compound & symmetry & theory & estimated rate of change of the minimum vertical gap with the natural logarithm of volume [eV] \\
\hline
VGaO₃ & Pnma, No. 62 & ML-r2SCAN+U & 1.29 \\
Tl4V3RuO12 & Pc & ML-r²SCAN & 0.83 \\
Zn₃GeO₆ & R3, No. 146 & ML-r2SCAN+U & -3.56 \\
WAgSbO₆ & P3̄1c, No. 163 & ML-r²SCAN & 3.97 \\
Cr₂Ti₂K₄Cl₆F₉ & P2₁, No. 4 & ML-r2SCAN+U+rVV10 & 0.29 \\
RhRb₂F₆ & P3̄m1, No. 164 & ML-r²SCAN & 0.40 \\
Hg₂AgO₂F & P1̄, No. 2 & ML-r²SCAN & 1.16 \\
Al₃Sc₃O₁₀ & Pna2₁, No. 33 & ML-r²SCAN & -2.27 \\